Provenance: each value below was estimated by a machine-learned model emulating the named method, and none was calculated or measured. Some random noise has been added.

ML-estimated HSE06 puts the defect-pair binding energy (all species neutral, positive for attraction) for an extra Sc atom between lattice sites and Hf at a site normally held by Si on neighbouring sites in silicon at 1.28 eV.
What does ML-estimated HSE06 give for the pair dissociation energy (energy needed to split the neutral pair into isolated neutral defects) of the nearest-neighbour pair of the Mn_Si substitutional defect and a single Co atom replacing Si in SiGe? about 0.7 eV.
For a pair of adjacent defects in Ge comprising an interstitial Mo atom and an interstitial C atom, the ML-estimated HSE06 neutral binding energy (referenced to the two isolated neutral defects, positive if pairing is favoured) is 2.0 eV.
For a defect pair in Ge with a substitutional Be atom next to the Ba_Ge substitutional defect, the binding energy (drop in energy from two distant neutral defects to one neutral pair) expected from ML-estimated HSE06 is about 1.40 eV.
ML-estimated HSE06 sequential binding energy (energy with which the preformed neutral cluster holds one further neutral interstitial) for interstitial Au held at the S4V cluster in Si (Fd-3m): 1.8 eV.
Note on a defect pair in SiGe (F-43m) with a single S interstitial next to a single Ge vacancy (remark: all defects neutral): pairwise binding energy with ML-estimated HSE06 is about 3.5 eV.
According to ML-estimated HSE06, the interstitial trapping energy (energy before capture minus energy after, neutral charge states throughout) for an extra O atom between lattice sites trapped by a single Zn4V defect in Si (Fd-3m) equals 1.4 eV.
In the ML-estimated HSE06 description of a single O atom replacing Ge and an interstitial N atom side by side in SiGe, ordered as zinc blende (the real alloy is random), the pairing energy (isolated neutral defects minus neutral pair, positive if bound) is 2.83 eV.
Turning to a single Pd atom replacing Ge directly beside Re substituting for Ge in SiGe, ordered as zinc blende (the real alloy is random), the ML-estimated HSE06 defect-pair binding energy (all species neutral, positive for attraction) amounts to 0.1 eV.
